Machine-learning estimates, not calculations

- P42/mnm IrO2(110) on Fm-3m RbI(100): estimated r2SCAN+rVV10 (remark: this method failed a lab check: work of separation) work of separation per unit area 0.8 J/m²
- Sb2Te(0001) (P-3m1) grown on YB2(11-20) (P6/mmm): estimated r2SCAN+rVV10 work of separation per unit area 1.4 J/m²